compound; symmetry; system; method; remark; result
Sn3Pt12V; P4/mmm; -; ML-DFT (r2SCAN); -; predicted Eg 0.00 eV
TiAmAsO2(100); Cmcm; -; ML-DFT (r2SCAN); -; specific surface energy 0.90 J/m^2
Fd-3m YPt2(100) contact to P-62m SrAs(10-10); -; -; ML-r2SCAN+rVV10 with HSE06 band edges; this method failed a lab check; n-type Schottky barrier height 0.04 eV
InxAl1−xAs (x = 0.0625)/GaAs1−xSbx (x = 0.0625) heterojunction (substrate: InP(001)); -; -; ML-HSE06 with spin–orbit coupling; this method failed a lab check; CBO (GaAs0.9375Sb0.0625 relative to In0.0625Al0.9375As) -0.47 eV
BaZn2(P2O7)F2; Pmmn; (010) surface, from the bulk band edges; ML-hybrid DFT (HSE06); -; ionization potential (IP) 8.13 eV
LaBiSe3; P3212; (2-1-12) surface; ML-r2SCAN+rVV10; -; ionization potential (IP) 5.40 eV
Fd-3m LiGa(100) on P63mc MgTe(10-10); -; -; ML-r2SCAN+rVV10 with HSE06 band edges; this method failed a lab check; n-type Schottky barrier height 1.30 eV
GaAs/In0.25Al0.75As0.25P0.75 heterojunction (substrate: In0.05Ga0.95As(001)); -; -; ML-HSE06 with spin–orbit coupling; this method failed a lab check; VBO (GaAs relative to In0.25Al0.75As0.25P0.75) 0.71 eV
Fm-3m ZrO2(111) on top of Pbam PbZrO3(100), fit 3; -; -; ML-r2SCAN+rVV10; this method failed a lab check; ideal work of separation (W_sep) 0.76 J/m^2
C6H10ZnO6; C2/c; -; ML-r2SCAN+U+rVV10; -; average electron effective mass 4.7 m0
I4/mmm In(101) on top of I4/mcm Ba3SiO5(110); -; -; ML-r2SCAN+rVV10; this method failed a lab check; ideal work of separation (W_sep) 0.84 J/m^2
strontium tellurate; P2/c; -; ML-r2SCAN+U, with HSE06's ε∞; -; ε(0) 10.2